Machine-learning estimates (not calculations):

According to ML-DFT-r2SCAN, Sc6K6Po2Se5S5 (P-1) has an optical permittivity ε_opt of 6.21.
At the ML-HSEsol level, CuYS2 (P3m1) shows an optical permittivity ε_opt of 6.73.
According to ML-DFT-r2SCAN, CaTeF6 (P4122) has an optical permittivity ε_opt of 2.33.
According to ML-DFT-HSE06, Zr3O3N2 (Cmc21) has an optical permittivity ε_opt of 5.04.
At the ML-DFT-r2SCAN level, In3GaP4 (I-42m) shows an optical permittivity ε_opt of 9.6.
At the ML-r2SCAN+U and HSE06 level, ScCoF6 (P-3m1) shows an optical permittivity ε_opt of 2.45.
According to ML-DFT-HSE06, GaCuCl4 (I-4) has an optical permittivity ε_opt of 3.02.
According to ML-HSE06, on the structure from r2SCAN+D4, Tl20Ce3LaS16 (C2/m) has a HSE06 electronic dielectric constant of 7.72.
According to ML-DFT-r2SCAN, TeSe2S4I2O21 (P2_1/c) has an ε∞ (r2SCAN) of 3.46.
According to ML-DFT-r2SCAN, C9H18N4O2 (P-1) has an optical permittivity ε_opt of 2.51.
At the ML-DFT-HSE06 level, BiLiF6 (R-3) shows an optical permittivity ε_opt of 2.24.
According to ML-r2SCAN and HSE06, RuAg3Ca2O6 (C2/m) has an optical permittivity ε_opt of 5.49.
At the ML-DFT-HSE06 level, CuTl2LiS2 (Ibam) shows an optical permittivity ε_opt of 8.7.
At the ML-DFT-HSE06 level, CdSr2SbP (P-6) shows an optical permittivity ε_opt of 9.1.
At the ML-DFT-r2SCAN level, SnCdSb2 (I-42d) shows an optical permittivity ε_opt of 17.5.
At the ML-DFT-r2SCAN level, K5BF8 (I-4) shows an optical permittivity ε_opt of 1.86.
According to ML-DFT-r2SCAN, TeSiO4 (Cc) has an ε∞ (r2SCAN) of 3.42.
At the ML-DFT-HSE06 level, C14H18N4 (Pc) shows an optical permittivity ε_opt of 2.83.
At the ML-DFT-HSE06 level, K2TlCl5 (Pnma) shows an optical permittivity ε_opt of 2.98.
According to ML-r2SCAN+U+rVV10 and HSE06, W2Fe4O9 (C2/c) has an optical permittivity ε_opt of 5.60.
According to ML-DFT-r2SCAN, Ag2GaFeO4 (I-4) has an optical permittivity ε_opt of 5.48.
At the ML-DFT-r2SCAN level, CdSrF4 (I4_1/a) shows an optical permittivity ε_opt of 2.40.
According to ML-r2SCAN and HSE06, ZrHfY3RbO9 (P2_1/m) has an optical permittivity ε_opt of 3.60.
According to ML-r2SCAN+U and HSE06, Ti2Al4Se9 (P-3c1) has an optical permittivity ε_opt of 9.4.